- β-Al0.5In0.25Ga1.25O3/β-AlIn0.5Ga0.5O3 on β-Al1.25In0.5Ga0.25O3(−201): an ML model of a dielectric-dependent hybrid + spin-orbit coupling (remark: this method failed a lab check) conduction band offset ΔE_c (positive if lower in β-Al0.5In0.25Ga1.25O3) 0.1 eV
- NaSbO3/NaTaO3 heterojunction, strained to LaGaO3 (001): an ML model of a dielectric-dependent hybrid + spin-orbit coupling (remark: this method failed a lab check) conduction band offset ΔE_c (positive if lower in NaSbO3) 1.5 eV
- CaHfO3/LaLuO3 heterojunction, strained to Ba0.5Pb0.5Zr0.5Sn0.5O3 (001): an ML model of a dielectric-dependent hybrid + spin-orbit coupling (remark: this method failed a lab check) conduction band offset ΔE_c (positive if lower in CaHfO3) 0.8 eV
- β-(AlxGa1−x)2O3 (x = 0.75)/β-Al0.5In0.25Ga1.25O3 heterojunction, strained to β-AlGaO3 (001): an ML model of a dielectric-dependent hybrid + spin-orbit coupling (remark: this method failed a lab check) conduction band offset ΔE_c (positive if lower in β-Al1.5Ga0.5O3) -1.2 eV
- BaHfxTi1−xO3 (x = 0.75)/PbZrO3 heterojunction, strained to LaSc0.25In0.75O3 (001): an ML model of a dielectric-dependent hybrid + spin-orbit coupling (remark: this method failed a lab check) conduction band offset ΔE_c (positive if lower in BaHf0.75Ti0.25O3) -0.1 eV
- LaLuO3/BaSnxGe1−xO3 (x = 0.5) heterojunction, strained to CaZrO3 (001): an ML model of a dielectric-dependent hybrid + spin-orbit coupling (remark: this method failed a lab check) conduction band offset ΔE_c (positive if lower in LaLuO3) -4.0 eV
- SrTiO3/BiGaO3 on NdGaO3(001): an ML model of a dielectric-dependent hybrid + spin-orbit coupling (remark: this method failed a lab check) conduction band offset ΔE_c (positive if lower in SrTiO3) 0.5 eV
- PbSnO3/CaSnO3 heterojunction, strained to SrTiO3 (001): an ML model of a dielectric-dependent hybrid + spin-orbit coupling (remark: this method failed a lab check) conduction band offset ΔE_c (positive if lower in PbSnO3) 0.7 eV
- NaSbO3/SrHfxSn1−xO3 (x = 0.75) heterojunction, strained to KTaO3 (001): an ML model of a dielectric-dependent hybrid + spin-orbit coupling (remark: this method failed a lab check) conduction band offset ΔE_c (positive if lower in NaSbO3) 3.9 eV
- β-Al0.25In0.5Ga1.25O3/β-Al0.25Ga1.75O3 on β-Al0.75In0.25GaO3(−201): an ML model of a dielectric-dependent hybrid + spin-orbit coupling (remark: this method failed a lab check) conduction band offset ΔE_c (positive if lower in β-Al0.25In0.5Ga1.25O3) 0.2 eV
- β-Ga2O3/β-(AlxGa1−x)2O3 (x = 0.75) heterojunction, strained to β-Ga2O3 (−201): an ML model of a dielectric-dependent hybrid + spin-orbit coupling (remark: this method failed a lab check) conduction band offset ΔE_c (positive if lower in β-Ga2O3) 1.2 eV
- PbSnO3/CaxPb1−xZrO3 (x = 0.5) heterojunction, strained to K0.5Ag0.5TaO3 (001): an ML model of a dielectric-dependent hybrid + spin-orbit coupling (remark: this method failed a lab check) conduction band offset ΔE_c (positive if lower in PbSnO3) 1.9 eV